ML-r2SCAN+U gives SnV5(PO4)6 [P1, No. 1] a plasma frequency ωp of 0.27 eV.
ML-r2SCAN gives NaGaGe3 [P21/m] a plasma frequency ωp of 1.59 eV.
ML-r2SCAN predicts that ZrAu3Ga2 [P63/mmc, No. 194] has a plasma frequency ωp of 4.24 eV.
ML-r2SCAN predicts that Co24Ag5Rh35 [P-31m, No. 162] has a plasma frequency ωp of 4.30 eV.